Output of a DFT surrogate for known or invented materials (not first-principles results)

compound & symmetry & case & theory & result \\
\hline
Y4Ti2In2SbN & R-3m & - & ML-r²SCAN & plasma frequency 1.46 eV \\
Ta6GaSb & Pm-3 & (221) face & ML-r²SCAN & work function 3.93 eV \\